amorphous Sb24Hf23Te53 | ML-r²SCAN with HSE06's shift (remark: a learned potential made the glass; this method failed a lab check) | predicted Tauc gap energy ET 1.04 eV
Tb3Si2Ag3Ge2Te12 [P3m1, #156] | ML-r²SCANh (remark: without LO-TO splitting) | highest phonon wavenumber at q = 0 (without LO–TO splitting) 369 cm^-1
bilayer TaFeSe3 | ML-r²SCAN+rVV10 (remark: this method failed a lab check) | ideal work of separation 0.314 J/m^2
TlMgIO6 [P312, #149] | ML-r2SCAN meta-GGA | shear modulus G 56 GPa